amorphous Ge48Te44Se8 | ML-r2SCAN+rVV10 (remark: a learned potential made the glass) | mass per unit volume: 5.42 g/cm3
RuPtBe₂ (space group Fm3̄m, cubic) | ML-r2SCAN+rVV10 | ΔH$_f$: -0.56 eV per atom